According to ML-r²SCAN, NiSb on Si(111) has an interfacial energy γ of 0.40 J m⁻².
According to ML-HSE06, K3Na2AlGe2S8 [P1] has an estimated band gap of 3.83 eV.
At the ML-r²SCAN+rVV10 level, Sr₃PdPb₂Br₁₂ [P1] (300 K) shows a lattice contribution to thermal conductivity in the isotopically pure limit of 0.33 W/m-K.
At the ML-r²SCAN+rVV10 level, Ta₃Tl₂BiTe₂Se₅ [P4/mmm] shows an enthalpy of formation of -0.60 eV atom⁻¹.
According to ML-r²SCAN+U, Nd3TeMo2O12 [I41/amd] has a mh* of 8.3 m0.
At the ML-r²SCAN+rVV10 with HSE06 band edges level, monolayer HfS₂ contacted by Co(0001) (remark: this method failed a lab check) shows an n-type SBH of 0.30 eV.
At the ML-r²SCAN level, NbPt2 on GaAs(001) shows an interfacial energy γ of 1.09 J m⁻².
According to ML-r²SCAN+rVV10, Pt(111) on TaSi2(11−21) (C40 structure) (remark: this method failed a lab check) has an interfacial work of separation of 4.80 J m⁻².
According to an ML model of the study of adsorption in HSE06 (starting from r²SCAN+rVV10's structures), a Sc₃TiSb₄(120) slab [Cmmm] has an adsorption energy E_ads of CO calculated with the HSE06 hybrid functional of -0.82 eV.
According to ML-r²SCAN+rVV10, Te₁₇.₉Ta₁₁.₉Ti₁.₆O₆₈.₇ glass (remark: a learned potential made the glass) has a mass per unit volume of 6.22 g/cm^3.
According to ML-r²SCAN, amorphous Fe65Ta26Al9 (remark: a learned potential made the glass) has a mass per unit volume of 10.50 g/cm^3.
According to ML-r²SCAN, calcium-magnesium-copper glass (58 at.% Ca, 32 at.% Mg and 10 at.% Cu) (remark: a learned potential made the glass) has a mass per unit volume of 2.13 g/cm^3.